Approximate values from a learned model for real and hypothetical materials (not first-principles results)

ML-DFT-HSE06 predicts that AgFe3S5(001) surface (C2/m) (from the bulk band edges) has an ionization potential of 5.8 eV.

ML-DFT-r2SCAN gives Be4B2ON4(310) surface (Cmce) (from the bulk band edges) an ionization potential of 6.2 eV.

ML-DFT-r2SCAN predicts that AcBiO3(011) surface (P2_1/c) (from the bulk band edges) has an ionization potential of 4.6 eV.

ML-DFT-r2SCAN predicts that MgB2C2(10-17) surface (R3m) (from the bulk band edges) has an ionization potential of 4.1 eV.

ML-DFT-HSE06 predicts that the (11-1) surface of Ge2SiS6 (C2/c) (from the bulk band edges) has an ionization potential of 6.8 eV.

ML-DFT-HSE06 gives InAlN2(001) surface (Cm) (from the bulk band edges) an ionization potential of 5.4 eV.

ML-DFT-r2SCAN predicts that MgTa2Zn3N6(11-20) surface (R3m) (from the bulk band edges) has an ionization potential of 4.6 eV.

ML-DFT-r2SCAN gives the (001) surface of Ba2TiO4 (I4/mmm) (from the bulk band edges) an ionization potential of 3.3 eV.

ML-DFT-HSE06 gives the (0001) surface of ZnPtF6 (P-31c) (from the bulk band edges) an ionization potential of 11.1 eV.

ML-r²SCAN+rVV10 gives Ac2ZnTe4(20-1) surface (C2/m) (from the bulk band edges) an ionization potential of 5.5 eV.

ML-DFT-r2SCAN gives Ba2TmTaO6(31-1) surface (P2_1/c) (from the bulk band edges) (remark: 4f levels left out) an ionization potential of 6.1 eV.

ML-DFT-HSE06 predicts that the (101) surface of Ta2Co2AlSb (I-42d) (from the bulk band edges) has an ionization potential of 4.8 eV.